Estimated by a model fitted to DFT

Pm-3m YPt3(111)/Pnnm NiSb2(010) by ML-estimated r²SCAN+rVV10 → ideal work of separation 2.3 J/m²
V(110)/B-ended AlB2(0001) interface by ML-estimated r²SCAN+rVV10 (remark: this method has passed no lab check, and failed one on pairs that react) → ideal work of separation 5.61 J/m²
Fm-3m ThGe(100)/Cmcm NbB(010) by ML-estimated r²SCAN+rVV10 → ideal work of separation 3.03 J/m²
Fm-3m Xe(100)/P-4m2 InGaSb2(100) [zincblende (110)] by ML-estimated r²SCAN+rVV10 → ideal work of separation 0.17 J/m²